Task: estimate the ML model of the study of a defect (r2SCAN, against HSE06's band edges, with one trapped carrier's self-interaction removed) result for a substitutional Te impurity at the Br site (TeBr) in Li₁₀N₃Br [P6̄m2, #187] (remark: further charges may be stable).
Answer: ΔHf of the defect at EF = E_VBM + Eg/2 in its most favorable growth limit 0.6 eV

Q: What does ML-r2SCAN with HSE06 band edges give for a substitutional Co impurity at the Hf site (CoHf) in ordered Hf₀.₇₅Ti₀.₂₅O₂ [P1̄, #2] (defect formation energy minimized over growth conditions) (remark: further charges may be stable)?
A: The formation energy ΔEf with the Fermi level at the center of the bandgap is 1.6 eV.

Q: What does ML-r2SCAN+rVV10 with HSE06 band edges give for a substitutional Y impurity at the In site (YIn) in ordered In₀.₇₅Ga₀.₂₅As [P4̄3m, #215] (defect formation energy minimized over growth conditions) (remark: further charges may be stable)?
A: The formation energy ΔEf with the Fermi level at the center of the bandgap is 1.8 eV.

Q: What does ML-r2SCAN with HSE06 band edges give for a substitutional N impurity at the P site (NP) in PdSi₃P₂ [P1, #1] (defect formation energy minimized over growth conditions) (remark: further charges may be stable)?
A: The formation energy ΔEf with the Fermi level at the center of the bandgap is 1.9 eV.